crystal, symmetry, case, functional, remark, result
rhombohedral La2GeI2(0001)/cubic Li2O(111) interface, -, -, ML-r2SCAN+rVV10 with HSE06 band edges, -, valence band offset (film relative to the substrate) 0.3 eV
Cu2CdSiSeO3, "Cm, monoclinic", temperature: 300, ML-DFT (r2SCAN), -, r2SCAN-BTE orientationally averaged lattice thermal conductivity at 300 K in the isotopically pure limit 1.8 W m-1 K-1
CoCa6S6(S2), "P21/c, monoclinic", -, ML-r2SCAN+U, -, estimated energy gap 0.3 eV
GaTa3N6, "I41/amd, tetragonal", "La-on-N substitution (La_{N}), in the growth limit that most favours this defect", ML-r2SCAN with HSE06 band edges, further charges may be stable, formation energy ΔEf with the Fermi level at the center of the bandgap 2.6 eV